ML-r²SCAN+U gives La16ZnCo7Ir8O48 (P-1) a net magnetic moment μ of 0.095 μ_B/atom.

ML-r²SCAN+U gives NaV(TeO4)2 (P-1) (temperature: 300 K) a median v_g of heat-carrying phonons of 2.77 km/s.

ML-r2SCAN predicts that MnCo3 (Imm2) has an interband part of Im ε(ω) at a photon energy of 1 eV of 26.5.

ML-r2SCAN predicts that Ba3MgIrO6 (R-3c) has a largest frequency gap in the phonon band structure of 21 cm^-1.

ML-r2SCAN gives WCuAl (P-62m) a reflectance R(λ_dip) of 48.4 %.

ML-r2SCAN gives BaNa2Hg2O4 (P4/nbm) a mean phonon frequency of 231 cm^-1.

ML-r2SCAN gives Co3PdLa4 (Cmmm) a cohesive energy including spin-orbit coupling of 4.36 eV per atom.

ML-r²SCAN+rVV10 predicts that Sr6Sn2SeBr (Fm-3m) has a root-mean-square Fermi velocity of 3.99 ×10⁵ m/s.